Estimates, from a fitted model

# ML-estimated band gap [eV]
Ag2GeSe4Sr 1.4
Xe0.95Cr0.05 7.0
Ca2As0.5P1.5O7 6.0
Al0.93Ga0.07As0.56Sb0.44 1.6
Se3Cl2 (P21/c) 2.3
FPS 3.8
Pb0.97Cd0.03Te 0.33
Co2MnO2 2.0
BaHg2Te3 1.1
LaSc0.03Al0.97O3 5.7
Ba3S16Ta4Tb2 1.5
K0.95Rb0.05Ta3Te2O12 4.0
Nb2Tl4Se9.9S1.1 1.3
Li0.4Zn0.5Ga0.6Ge1.5N3 3.3
Ba3GeBi2Te8 0.40
CaNa2Se4Si 3.3
K6Nd4O29Si2Te8 3.8
Rb3Na(CrO4)2 2.9
KNiI3 1.5
Bi1.98Ba0.02Se3 0.33
GaSnAsSe 0.74
KCuMn0.08Zr0.92S3 1.4
Pb0.4Ba0.003Ca0.297Sr0.3WO4 3.9
NaO2Se 3.8